Approximate values from a learned model for known or invented materials (not simulated directly).

At the ML-r²SCAN with HSE06 band edges level, the ScSn2/β-Ga2O3 (010) contact (remark: this method failed a lab check) shows a Schottky barrier to the conduction band of 0.03 eV.
According to ML-r²SCAN with HSE06 band edges, the Pt7Cu/α-Ga2O3 (0001) contact (remark: this method failed a lab check) has a Schottky barrier to the conduction band of 1.72 eV.
According to ML-r²SCAN with HSE06 band edges, Zr2Rh on Si(001), with segregated S (remark: this method failed a lab check) has a Schottky barrier to the conduction band of 0.33 eV.
According to ML-r²SCAN with HSE06 band edges, Ni3Sn4 on CdS(000-1) (remark: this method failed a lab check) has a Schottky barrier to the conduction band of 0.40 eV.
According to ML-r²SCAN with HSE06 band edges, the NbNi3/H-terminated diamond (111) contact (remark: this method failed a lab check) has a Schottky barrier to the conduction band of 4.57 eV.
At the ML-r²SCAN with HSE06 band edges level, NbPtSi on GaAs(001) (remark: this method failed a lab check) shows a Schottky barrier to the conduction band of 0.71 eV.
According to ML-r²SCAN with HSE06 band edges, the TaRh3/AlGaAs2 (001) contact (remark: this method failed a lab check) has a Schottky barrier to the conduction band of 0.89 eV.
According to ML-r²SCAN with HSE06 band edges, the Nb5Sb4/AlGaN2 (000-1) contact (remark: this method failed a lab check) has a Schottky barrier to the conduction band of 1.82 eV.
At the ML-r²SCAN with HSE06 band edges level, the Sc3RuC4/Ge (111) contact (remark: this method failed a lab check) shows a Schottky barrier to the conduction band of 0.46 eV.
At the ML-r²SCAN with HSE06 band edges level, the Ti2N/H-terminated diamond (001) contact (remark: this method failed a lab check) shows a Schottky barrier to the conduction band of 4.73 eV.
At the ML-r²SCAN with HSE06 band edges level, the Gd3Si5/ZnO (000-1) contact (remark: this method failed a lab check; 4f levels left out) shows a Schottky barrier to the conduction band of -0.20 eV.
At the ML-r²SCAN with HSE06 band edges level, Ru2P on AlGaN2(000-1) (remark: this method failed a lab check) shows a Schottky barrier to the conduction band of 1.94 eV.